These calculated values have been blurred a little, so none is exact

compound	symmetry	system	method	result
baddeleyite-type hafnium oxide	-	complex of N incorporated on the O sublattice and interstitial Li	approximate HSE06	pairing energy for N_O^{+} + Li_i^{+} ⇌ (N_O–Li_i)^{2+} (positive = bound) 0.09 eV
4H-silicon carbide	P63mc, hexagonal	Mg incorporated on the Si sublattice	approximate HSE06	E(+/0) - E_VBM 0.89 eV
Si (silicon)	-	complex of a substitutional B atom and interstitial Li	approximate HSE06	pairing energy for B_Si^{-} + Li_i^{+} ⇌ (B_Si–Li_i)^{0} (positive = bound) 0.62 eV